Estimated by a model fitted to DFT

Q: What does ML-predicted r2SCAN+rVV10 give for InBi (102) on a Zr3Al3C5 (0001) substrate?
A: The work of separation W_sep is 1.3 J/m^2.

Task: estimate the ML-predicted r2SCAN+rVV10 result for Pm-3m NiAl(110) on Fm-3m Ag(110).
Answer: work of separation W_sep 2.5 J/m^2

Task: estimate the ML-predicted r2SCAN+rVV10 result for BaMoO3 (100) on a NbPd3 (001) substrate.
Answer: work of separation W_sep 3.4 J/m^2

Q: What does ML-predicted r2SCAN+rVV10 give for Er2O2Se (0001) on a SiO2 (001) [P4_12_12] substrate?
A: The work of separation W_sep is 2 J/m^2.

Task: estimate the ML-predicted r2SCAN+rVV10 result for Hf (0001) bonded to YAlO3 (001) (remark: this method failed a lab check: a work of adhesion's change between two substrates).
Answer: work of separation W_sep 2.4 J/m^2

Q: What does ML-predicted r2SCAN+rVV10 give for Pmmn Cu3Al(001) on Fm-3m Pt(110)?
A: The work of separation W_sep is 4.2 J/m^2.

Task: estimate the ML-predicted r2SCAN+rVV10 result for I41/amd Mo2N(001) on Im-3m Mo(110).
Answer: work of separation W_sep 4.3 J/m^2

Task: estimate the ML-predicted r2SCAN+rVV10 result for Cmcm NiB(010) on Fd-3m LaMg2(100).
Answer: work of separation W_sep 2.3 J/m^2

Q: What does ML-predicted r2SCAN+rVV10 give for Nb (110) bonded to HfGeO4 (112) (remark: this method failed a lab check: a work of adhesion's change between two substrates)?
A: The work of separation W_sep is 3.1 J/m^2.

Task: estimate the ML-predicted r2SCAN+rVV10 result for InN (11-20) on a ZnGeAs2 (101) substrate.
Answer: work of separation W_sep 1.3 J/m^2

Task: estimate the ML-predicted r2SCAN+rVV10 result for YZn (100) on a Ra (110) substrate.
Answer: work of separation W_sep 1.4 J/m^2

Q: What does ML-predicted r2SCAN+rVV10 give for Fddd TiSi2(001) on R-3m RbNdS2(10-14) (remark: this method failed a lab check: work of separation)?
A: The work of separation W_sep is 0.8 J/m^2.

Task: estimate the ML-predicted r2SCAN+rVV10 result for P63/mmc V2AlC(10-10) on Fm-3m Mg2Ge(110) (remark: this method failed a lab check: work of separation).
Answer: work of separation W_sep 1.5 J/m^2

Task: estimate the ML-predicted r2SCAN+rVV10 result for LuIr2 (111) on a LuS (100) substrate.
Answer: work of separation W_sep 3 J/m^2

Task: estimate the ML-predicted r2SCAN+rVV10 result for WC (10-11) on a LaNbO4 (010) substrate (remark: this method failed a lab check: work of separation).
Answer: work of separation W_sep 1.8 J/m^2

Q: What does ML-predicted r2SCAN+rVV10 give for Sr(001) on NiGe(111) (MnP structure) (remark: this method has passed no lab check, and failed one on pairs that react)?
A: The work of separation W_sep is 1.8 J/m^2.

Q: What does ML-predicted r2SCAN+rVV10 give for Li (110) bonded to YB-terminated YB2 (11−21) (remark: this method has passed no lab check, and failed one on pairs that react)?
A: The work of separation W_sep is 1.8 J/m^2.

Q: What does ML-predicted r2SCAN+rVV10 give for Pd (100) on a LaPt2 (111) substrate?
A: The work of separation W_sep is 3.9 J/m^2.

Task: estimate the ML-predicted r2SCAN+rVV10 result for LuS (100) on an AgCu2PS4 (010) substrate (remark: this method failed a lab check: work of separation).
Answer: work of separation W_sep 1.2 J/m^2

Task: estimate the ML-predicted r2SCAN+rVV10 result for F-43m ScAuSn(100) on F-43m ZrCoBi(110).
Answer: work of separation W_sep 1.9 J/m^2

Task: estimate the ML-predicted r2SCAN+rVV10 result for I4/mmm Na4OI2(001) on P21/c TaON(100).
Answer: work of separation W_sep 0.3 J/m^2

Task: estimate the ML-predicted r2SCAN+rVV10 result for Zr3Ge (100) on a rhombohedral LaAlO3 (01-12) substrate (remark: this method failed a lab check: work of separation).
Answer: work of separation W_sep 1.9 J/m^2

Task: estimate the ML-predicted r2SCAN+rVV10 result for LaRh2 (100) on a Bi2Te3 (0001) substrate (remark: this method failed a lab check: work of separation).
Answer: work of separation W_sep 2.1 J/m^2

Task: estimate the ML-predicted r2SCAN+rVV10 result for NdTe (100) on a Ta3Al2C (100) substrate.
Answer: work of separation W_sep 2 J/m^2

Q: What does ML-predicted r2SCAN+rVV10 give for Ni (100) on a Zr2Si (101) substrate?
A: The work of separation W_sep is 3.8 J/m^2.

Q: What does ML-predicted r2SCAN+rVV10 give for LaGa2 (0001) on a TiO2 (101) [I4_1/amd] substrate (remark: this method failed a lab check: work of separation)?
A: The work of separation W_sep is 2.1 J/m^2.

Q: What does ML-predicted r2SCAN+rVV10 give for ZrGe (110) on a Pt (110) substrate?
A: The work of separation W_sep is 4.8 J/m^2.

Task: estimate the ML-predicted r2SCAN+rVV10 result for Ag (111) bonded to LaPO4 (001) (remark: this method failed a lab check: a work of adhesion's change between two substrates).
Answer: work of separation W_sep 0.6 J/m^2

Q: What does ML-predicted r2SCAN+rVV10 give for Hf (10-10) on a Pt3Ge (101) substrate?
A: The work of separation W_sep is 5 J/m^2.

Task: estimate the ML-predicted r2SCAN+rVV10 result for fcc Co (100) on a Co2Si (001) substrate.
Answer: work of separation W_sep 4.4 J/m^2

Task: estimate the ML-predicted r2SCAN+rVV10 result for KHgF3 (110) on a CuInS2 (110) substrate.
Answer: work of separation W_sep 1 J/m^2

Task: estimate the ML-predicted r2SCAN+rVV10 result for BaTe3 (001) on a La2O2S (01-11) substrate.
Answer: work of separation W_sep 0.3 J/m^2